Machine-learned estimates follow: all values approximate what the named method would give, and none is a calculation or measurement. Some random noise has been added.

We consider an interface between Al0.5Ca0.5O0.91N0.23 and Si3Ge(001) containing the Nb_i defect (remark: an idealized interface; a learned potential made the glass), for which the ML-r2SCAN dopant segregation energy (positive if the dopant prefers the semiconductor interior to every interface site) is -0.15 eV.
ML-r2SCAN | an extra manganese atom between lattice sites at the junction of Fe3Si and SiGe(110) (remark: an idealized interface) | segregation energy per atom (most stable interface position minus a position inside the semiconductor) | about -3.2 eV
Result for a single ruthenium interstitial at the buried interface of ScNi2Ga-covered Si(110) (remark: an idealized interface), ML-r2SCAN level, interface segregation energy (lowest-energy interface site minus semiconductor bulk site): -2.6 eV.
Within the ML-r2SCAN approximation, the interfacial dopant segregation energy for an interstitial carbon atom located at the Si3Ge(001)/Al2O3 boundary (remark: an idealized interface; a learned potential made the glass) takes the value -4.05 eV.
